Estimates from a network trained on simulations for known or invented materials (not first-principles results).

## ScNi2(110) on an InVO4(001) substrate
ML-r2SCAN+rVV10 with HSE06 band edges results
remark: this method failed a lab check
EF − Ev at the interface: 3.9 eV

## Tc(0001) on a GaS(0001) substrate
ML-r2SCAN+rVV10 with HSE06 band edges results
remark: this method failed a lab check
EF − Ev at the interface: 1.8 eV

## Ni3B(001) on a hexagonal CdSe(11-20) substrate
ML-r2SCAN+rVV10 with HSE06 band edges results
remark: this method failed a lab check
EF − Ev at the interface: 1.5 eV

## TaO2(100) on a Li3Sb(111) substrate
ML-r2SCAN+rVV10 with HSE06 band edges results
remark: this method failed a lab check
EF − Ev at the interface: -0.1 eV

## TiW(100) [bcc (100)] on a BeO(11-20) substrate
ML-r2SCAN+rVV10 with HSE06 band edges results
remark: this method failed a lab check
EF − Ev at the interface: 5.3 eV

## PtSn(10-10) on a WO3(001) substrate
ML-r2SCAN+rVV10 with HSE06 band edges results
remark: this method failed a lab check
EF − Ev at the interface: 2.2 eV

## Nb3Al2C(100) on a MgAl2O4(110) substrate
ML-r2SCAN+rVV10 with HSE06 band edges results
remark: this method failed a lab check
EF − Ev at the interface: 4.5 eV

## Zn(10-10) on a Si2N2O(110) substrate
ML-r2SCAN+rVV10 with HSE06 band edges results
remark: this method failed a lab check
EF − Ev at the interface: 2.7 eV